Within ML-r2SCAN+rVV10 with HSE06 band edges, Pnma Co2Si(001) on R-3m KSmS2(10-14), fit 2 (remark: this method failed a lab check; 4f levels left out) is found to have a Schottky barrier height for electrons of 0.91 eV.
Within ML-r²SCAN, amorphous In72Zn19Sn6W3 oxide (remark: a learned potential made the glass) is found to have a static dielectric constant of 16.3.
The (011) surface of LuO in Pmmn was studied in ML-GGA-PBEsol, where its surface energy σ equals 1.09 J m-2.
GdIr3B2 in P63/mmc was studied in ML-r²SCAN, where its predicted energy gap equals 0.00 eV.
A neutral N vacancy in Ti5C3N in R3m (N-rich) was studied in ML-r²SCAN, where its ΔEf equals 3.60 eV.
Sr2PuO3I in Immm was studied in ML-r²SCAN, where its mh* equals 22.9 m_0.
Dilute-limit Ca incorporation in bcc tantalum was studied in ML-r²SCAN, where its solution energy relative to the elemental solute equals 3.01 eV.
Within ML-r2SCAN+rVV10, As19Te12Se69 glass (at.%) (remark: a learned potential made the glass) is found to have a dens. of 4.54 g/cm³.
LaInO3/BaSn0.25Ti0.75O3 on BaSn0.5Ge0.5O3(001) was studied in an ML model of a dielectric-dependent hybrid with spin–orbit coupling (remark: this method failed a lab check), where its band offset CBM(BaSn0.25Ti0.75O3) − CBM(LaInO3) equals -1.59 eV.
Within ML-r²SCAN, ZnSrPt2Bi2 in I-42d is found to have a shear modulus of elasticity of 20.4 GPa.
Within ML-GGA-PBEsol, As7 B1 Hf1 Ni8 Zr7 in Pm is found to have a predicted energy gap of 0.00 eV.
GeSe(001) with a TiCoSb(100) overlayer was studied in ML-r2SCAN+rVV10 with HSE06 band edges, where its band offset VBM(TiCoSb) − VBM(GeSe) equals -0.34 eV.
Within ML-HSE06 with spin–orbit coupling, Zn0.1875Mg0.8125Se0.9375Te0.0625/In0.25Al0.75As0.625Sb0.375 on InP(001) (remark: this method failed a lab check) is found to have a band offset CBM(In0.25Al0.75As0.625Sb0.375) − CBM(Zn0.1875Mg0.8125Se0.9375Te0.0625) of 0.21 eV.
Co15 Ni2 Pd1 in P-31m was studied in ML-r²SCAN, where its shear modulus of elasticity equals 89 GPa.
Within ML-r2SCAN+rVV10 with HSE06 band edges, Fm-3m TbAs(100) on Fddd InOF(101) (remark: this method failed a lab check; 4f levels left out) is found to have a Schottky barrier height for electrons of -0.25 eV.
Within ML-r2SCAN+rVV10 with HSE06 band edges, HfSe2(0001) with a Cs2ZrCl6(111) overlayer is found to have a band offset VBM(Cs2ZrCl6) − VBM(HfSe2) of -1.95 eV.